Predictions of a model fitted to DFT for known or invented materials (not calculations):

ML-r²SCAN gives Ca2Ga2SnSi6O18(OH)2·2H2O (space group No. 14) an average LTC at 300 K excluding isotope scattering, from r2SCAN Boltzmann transport calculations of 2.54 W m-1 K-1.
ML-r²SCAN on a learned potential's paths gives Te migration by the vacancy mechanism in As3Te4 (space group Fd-3m) (path: the easiest) an E_mig of 0.49 eV.
ML-r²SCAN+rVV10 gives amorphous B56Zn19Al18P7 oxide (remark: a learned potential made the glass) an E of 56 GPa.
ML-r²SCAN+rVV10 gives a film of Ba3MgNb2O9 (01-11) (P-3m1) on ThIr5 (0001) (P6/mmm) (remark: this method failed a lab check) an ideal work of separation of 2.41 J/m2.